Estimated by a model fitted to DFT

Formula  Symmetry  Case  Theory  Remark  Result
monoclinic HfO2  P21/c  Zr on Hf's site next to interstitial Fe  ML-estimated HSE06  shallow levels aren't counted  transition level above valence band (+4/+3) 0.79 eV
4H-silicon carbide  -  complex formed by Be substituting for Si and a vanadium interstitial defect  ML-HSE06 hybrid DFT  shallow levels aren't counted  transition level above valence band (0/-1) 2.49 eV